ML-r2SCAN+U gives the (101) surface plane of aluminium tantalate (AlTaO4) in Imm2 (from the bulk band edges) an ionization potential of 7.21 eV. ML-r2SCAN+rVV10 gives the Sm(BrH2SeMg3)3·H2Mg(100) surface in P-1 (from the bulk band edges) (remark: 4f levels left out) an ionization potential of 4.09 eV.